- intermetallic InMg$_{2}$Ni(10-10) (#164): ML-GGA-PBEsol surface energy 1.0 J/m²